# Surrogate-model predictions for materials that may not exist

Compound & Symmetry & Case & Method & Remark & Result \\
\hline
ScAsO₄ & I4₁/amd & Ge_As & an ML model of the study of a defect (r²SCAN, against HSE06's band edges) & further charges may be stable & E_f(defect) at E_F = (E_V + E_C)/2 for the most favorable chemical potentials 0.52 eV \\
PbZrO₃ (lead zirconium oxide) & Amm2 & N_O & an ML model of the study of a defect (r²SCAN, against HSE06's band edges) & further charges may be stable & E_f(defect) at E_F = (E_V + E_C)/2 for the most favorable chemical potentials 2.81 eV \\
ordered Ge₀.₁₈₇₅Si₀.₈₁₂₅ & P1 & Sb_Ge & an ML model of the study of a defect (r²SCAN, against HSE06's band edges) & further charges may be stable & E_f(defect) at E_F = (E_V + E_C)/2 for the most favorable chemical potentials 0.66 eV \\
BaWO4 & I41/a & Gd on W's site, in the growth that favours it most & ML-r²SCAN with HSE06 band edges & further charges may be stable & formation energy with the Fermi level at midgap 2.71 eV \\
Ra₃TaVSe₈ (radium tantalum vanadium selenide) & R3 & Va_Ra, in the growth regime where the defect forms most readily & ML-r²SCAN with HSE06 band edges & further charges may be stable & formation energy with the Fermi level at midgap 1.34 eV \\
YBO₂Se & Cmc2₁ & Ge_O, in the growth regime where the defect forms most readily & ML-r²SCAN with HSE06 band edges & further charges may be stable & formation energy with the Fermi level at midgap 3.01 eV \\
Ti₃GaNdPb₂SrO₁₂ & P1 & Cr_Ti & an ML model of the study of a defect (r²SCAN, against HSE06's band edges, with one trapped carrier's self-interaction removed) & further charges may be stable & E_f(defect) at E_F = (E_V + E_C)/2 for the most favorable chemical potentials -0.01 eV \\
SiSeS & P2₁/c & Hᵢ, in the growth regime where the defect forms most readily & ML-r²SCAN+rVV10 with HSE06 band edges & further charges may be stable & formation energy with the Fermi level at midgap 1.84 eV \\
K₃YSc₂S₆ (potassium yttrium scandium sulfide) & C2/m & Rh_Y, in the growth regime where the defect forms most readily & ML-r²SCAN with HSE06 band edges & further charges may be stable & formation energy with the Fermi level at midgap 0.78 eV \\
YAcO₂F₂ & P1̄ & O_F, in the growth regime where the defect forms most readily & ML-r²SCAN with HSE06 band edges & further charges may be stable & formation energy with the Fermi level at midgap -0.95 eV \\
AlBe₂SbTe₂ & P6₃mc & Be_Te, in the growth regime where the defect forms most readily & ML-r²SCAN+rVV10 with HSE06 band edges & further charges may be stable & formation energy with the Fermi level at midgap 3.13 eV \\
Zn₄V₂O₉ (zinc vanadium oxide) & P2₁ & N_O, in the growth regime where the defect forms most readily & ML-r²SCAN with HSE06 band edges & further charges may be stable & formation energy with the Fermi level at midgap 2.70 eV \\
Li₄WO₅ (lithium tungsten oxide) & P1̄ & F_O, in the growth regime where the defect forms most readily & ML-r²SCAN with HSE06 band edges & further charges may be stable & formation energy with the Fermi level at midgap -0.59 eV \\
orthorhombic perovskite TiBaO₃ & - & Rhᵢ & an ML model of the study of a defect (r²SCAN, against HSE06's band edges) & further charges may be stable & E_f(defect) at E_F = (E_V + E_C)/2 for the most favorable chemical potentials 4.64 eV \\
Ag₂SrSiS₄ & I222 & Znᵢ, in the growth regime where the defect forms most readily & ML-r²SCAN with HSE06 band edges & further charges may be stable & formation energy with the Fermi level at midgap 2.96 eV \\
Ag₃NbSe₄ (silver niobium selenide) & Pmn2₁ & v_Ag, in the growth regime where the defect forms most readily & ML-r²SCAN+rVV10 with HSE06 band edges & further charges may be stable & formation energy with the Fermi level at midgap 0.01 eV \\
HgCdZn₂S₄ (mercury cadmium zinc sulfide) & I4̄2m & v_Zn, in the growth regime where the defect forms most readily & ML-r²SCAN+rVV10 with HSE06 band edges & further charges may be stable & formation energy with the Fermi level at midgap 1.73 eV \\
CaLa₂ThN₄ (calcium lanthanum thorium nitride) & I4/mmm & Thᵢ, in the growth regime where the defect forms most readily & ML-r²SCAN with HSE06 band edges & further charges may be stable & formation energy with the Fermi level at midgap 2.85 eV \\
IrRhSb₂Se₂ & P2₁ & v_Se, in the growth regime where the defect forms most readily & ML-r²SCAN+rVV10 with HSE06 band edges & further charges may be stable & formation energy with the Fermi level at midgap 2.41 eV \\
CaSi₂O₅ & P1̄ & Ni_Si, in the growth regime where the defect forms most readily & ML-r²SCAN with HSE06 band edges & further charges may be stable & formation energy with the Fermi level at midgap 0.25 eV \\
LiLaO₂ (lithium lanthanum oxide) & P2₁/c & Fe_Li, in the growth regime where the defect forms most readily & ML-r²SCAN with HSE06 band edges & further charges may be stable & formation energy with the Fermi level at midgap 0.72 eV \\
Al2SeS2 & Cc & interstitial Se, in the growth that favours it most & ML-r²SCAN+rVV10 with HSE06 band edges & further charges may be stable & formation energy with the Fermi level at midgap 1.71 eV \\
ordered In₀.₇₅Al₀.₂₅Sb & P4̄3m & Pdᵢ, in the growth regime where the defect forms most readily & ML-r²SCAN+rVV10 with HSE06 band edges & further charges may be stable & formation energy with the Fermi level at midgap 1.64 eV \\
Li2TiO3 & Cmcm & interstitial O, in the growth that favours it most & ML-r²SCAN with HSE06 band edges & further charges may be stable & formation energy with the Fermi level at midgap 2.25 eV \\